According to ML-r2SCAN with HSE06 band edges, F on O's site in Sr3Ta6Si4O26 (P-62m) (remark: further charges may be stable) has a (0/+1) level relative to the valence band maximum of 4.67 eV.
According to ML-r2SCAN, Nd2S2Se (P-3m1, trigonal) has an optical dielectric constant of 6.55.
According to ML-r2SCAN+U, Cs13B17O32 (I-4) has an estimated band gap Eg of 4.43 eV.
At the ML-r2SCAN+U level, Ca8Cr7SbF40 (P-1) shows an enthalpy of formation of -3.52 eV atom⁻¹.
At the ML-r2SCAN with HSE06 band edges level, Hf2Au on InAs(110) (remark: this method failed a lab check) shows a Schottky barrier height for electrons of -0.53 eV.
At the ML-r2SCAN level, Hf2Ga on β-Ga2O3(001) shows a γ_int of -2.37 J/m^2.
According to ML-r2SCAN, Zr2SeN2 (P1) has a hole eff. mass of 0.74 m_e.
At the ML-r2SCAN with hybrid band edges level, the GaN/Hf0.9Sr0.1O1.63N0.18 interface (remark: a learned potential made the glass; this method failed a lab check) shows a CBO (Hf0.9Sr0.1O1.63N0.18 − GaN) of 1.75 eV.